compound & symmetry & case & functional & remark & result \\
\hline
orthorhombic Hf$_{3}$Ta$_{4}$NbSi$_{7}$ & Amm2, #38 & (111) slab & ML-r2SCAN meta-GGA & - & work function 4.26 eV \\
a-Si$_{0.48}$Sr$_{0.4}$P$_{0.12}$O$_{1.66}$ & - & - & ML-r²SCAN+rVV10 & a learned potential made the glass & density 3.37 g/cm³ \\
junction between GaAs$_{1-x}$Sb$_{x}$ (x = 0.8125) and In$_{x}$Al$_{1-x}$P (x = 0.0625) on a (001) AlAs$_{0.375}$P$_{0.625}$ substrate & - & - & ML-HSE06+SOC & this method failed a lab check & electron barrier from the first layer into the second -0.25 eV \\
Gd3Hf2FeO10 & P4bm & - & ML-r²SCAN+U & - & formation energy -3.50 eV/atom \\